Machine-learning estimates, not calculations

formula & functional & remark & result \\
\hline
Pm-3m ScAl3(100) on P42/nmc HgI2(001) & estimated r2SCAN+rVV10 & this method failed a lab check: work of separation & work of separation per unit area 0.87 J/m^2 \\
Sn(100) (I41/amd) deposited on HfSi2(010) (Cmcm) & estimated r2SCAN+rVV10 & - & work of separation per unit area 2.24 J/m^2 \\
Nb(111) (Im-3m) deposited on RbTbS2(10-14) (R-3m) & estimated r2SCAN+rVV10 & this method failed a lab check: work of separation & work of separation per unit area 1.71 J/m^2 \\
YPt2(100) (Fd-3m) deposited on LaNi2(100) (Fd-3m) & estimated r2SCAN+rVV10 & - & work of separation per unit area 3.68 J/m^2 \\
BaF2(110) (Fm-3m) deposited on Ca3SnO(110) (Pm-3m) & estimated r2SCAN+rVV10 & - & work of separation per unit area 0.82 J/m^2 \\
ZrB12(111) (Fm-3m) deposited on Cu3Au(100) (Pm-3m) & estimated r2SCAN+rVV10 & - & work of separation per unit area 4.1 J/m^2 \\
WB2(0001) (P63/mmc) deposited on Cr5B3(112) (I4/mcm) & estimated r2SCAN+rVV10 & - & work of separation per unit area 5.63 J/m^2 \\
WB(112) (I41/amd) deposited on NaF(100) (Fm-3m) & estimated r2SCAN+rVV10 & this method failed a lab check: work of separation & work of separation per unit area 0.69 J/m^2 \\
Li3As(0001) (P63/mmc) deposited on Bi2O2Se(101) (I4/mmm) & estimated r2SCAN+rVV10 & - & work of separation per unit area 1.15 J/m^2 \\
Co(0001) (P63/mmc) deposited on ThP(100) (Fm-3m) & estimated r2SCAN+rVV10 & - & work of separation per unit area 2.75 J/m^2 \\
MoN(10−11) with an Ir(111) overlayer & estimated r2SCAN+rVV10 & this method has passed no lab check, and failed one on pairs that react & interface separation energy 4.12 J/m^2 \\
FeRh(111) (Pm-3m) deposited on MoB2(10-11) (R-3m) & estimated r2SCAN+rVV10 & - & work of separation per unit area 4.42 J/m^2 \\
Cu3Ge(100) (Pmmn) deposited on ZrB12(111) (Fm-3m) & estimated r2SCAN+rVV10 & - & work of separation per unit area 3.33 J/m^2 \\
Cmcm CaAg(001) on P4/nmm LaOCl(001) & estimated r2SCAN+rVV10 & this method failed a lab check: work of separation & work of separation per unit area 0.45 J/m^2 \\
P42/mnm GeO2(101) on R-3m Ca2AsI(0001) & estimated r2SCAN+rVV10 & - & work of separation per unit area 0.31 J/m^2 \\
YP(100) (Fm-3m) deposited on Mo2C(101) (Pbcn) & estimated r2SCAN+rVV10 & - & work of separation per unit area 2.23 J/m^2 \\
CoSn2(101) (I4/mcm) deposited on TbZn(110) (Pm-3m) & estimated r2SCAN+rVV10 & - & work of separation per unit area 2.2 J/m^2 \\
F-43m HoNiSb(110) on Fd-3m Ca2Nb2O7(110) & estimated r2SCAN+rVV10 & - & work of separation per unit area 0.98 J/m^2 \\
CoB(110) (Pnma) deposited on PdCoO2(01-12) (R-3m) & estimated r2SCAN+rVV10 & - & work of separation per unit area 2.72 J/m^2 \\
Nb3Se4(10-10) (P63/m) deposited on V2AlC(0001) (P63/mmc) & estimated r2SCAN+rVV10 & - & work of separation per unit area 2.35 J/m^2 \\
Pnma Cr3C(010) on Fd-3m ZrW2(110) & estimated r2SCAN+rVV10 & - & work of separation per unit area 5.87 J/m^2 \\
P4/mmm FePt(001) on Pm-3m TbHg(110) & estimated r2SCAN+rVV10 & - & work of separation per unit area 3.4 J/m^2 \\
Co(0001) (P63/mmc) deposited on WC(10-10) (P-6m2) & estimated r2SCAN+rVV10 & - & work of separation per unit area 4.95 J/m^2 \\
K2PtCl6(100) (Fm-3m) deposited on LiOH(001) (P4/nmm) & estimated r2SCAN+rVV10 & - & work of separation per unit area 0.24 J/m^2 \\
Im-3m V(110) on Ccce AuSn4(001) & estimated r2SCAN+rVV10 & - & work of separation per unit area 2.84 J/m^2 \\
Pm-3m ScRh3(100) on I41/a SrZnF4(001) & estimated r2SCAN+rVV10 & this method failed a lab check: work of separation & work of separation per unit area 1.41 J/m^2 \\
VB2(10-11) (P6/mmm) deposited on Ru(10-11) (P63/mmc) & estimated r2SCAN+rVV10 & - & work of separation per unit area 4.56 J/m^2 \\
Pnma SnSe(100) on Fm-3m Ar(110) & estimated r2SCAN+rVV10 & - & work of separation per unit area 0.15 J/m^2 \\
B13C2(01-12) (R-3m) deposited on Hf5Te4(110) (I4/m) & estimated r2SCAN+rVV10 & - & work of separation per unit area 2.08 J/m^2 \\
TiC(100) (Fm-3m) deposited on Rb2Se(111) (Fm-3m) & estimated r2SCAN+rVV10 & this method failed a lab check: work of separation & work of separation per unit area 0.24 J/m^2 \\
HgI2(001) (P42/nmc) deposited on Ca4Sb2O(001) (I4/mmm) & estimated r2SCAN+rVV10 & - & work of separation per unit area 0.45 J/m^2 \\
CoAl(110) (Pm-3m) deposited on KTbS2(10-14) (R-3m) & estimated r2SCAN+rVV10 & this method failed a lab check: work of separation & work of separation per unit area 1.34 J/m^2 \\